According to ML-r²SCAN, a (10-11)-oriented surface of NbFe3 (R-3m, #166) has a work function of 4.00 eV.
At the ML-HSE06 level, C7H5ClO2Os (P21/c, #14) shows an estimated band gap of 3.93 eV.
According to an ML model of a dielectric-dependent hybrid + SOC, β-Al1.25In0.5Ga0.25O3/β-(AlxGa1−x)2O3 (x = 0.625) on a (001) β-Al0.5Ga1.5O3 substrate (remark: this method failed a lab check) has an electron barrier from the first layer into the second of 0.72 eV.
At the ML-r²SCAN level, amorphous Fe41Ta41Zr18 (remark: a learned potential made the glass; the modulus is about 15% above a fully relaxed glass's) shows a Young's modulus of 113 GPa.
According to ML-r²SCAN, Co2Pd3Cu9 (P2/m, #10) has a bulk modulus of 172 GPa.
At the ML-r²SCAN level, an Ag3Ru electrode on a-SiO2 (remark: a learned potential made the glass) shows a unrelaxed work of separation of 0.17 J/m².
At the ML-r2SCAN+rVV10 level, amorphous Si0.87La0.13OxNy (N/(N+O) = 0.69) (remark: a learned potential made the glass) shows a density of 3.51 g/cm³.
According to ML-HSE06, a (110)-oriented surface of Zn3BeAl8O16 (I-42d, #122) (from the bulk band edges) has an ionization energy of 8.06 eV.